crystal, symmetry, method, result
LaTa2N, "P4/nmm, no. 129", ML-r²SCAN, room-temperature resistivity 40.2 μΩ·cm
C4H5O2N3, "P-31m, no. 162", ML-r²SCAN+rVV10, me* 3.3 m0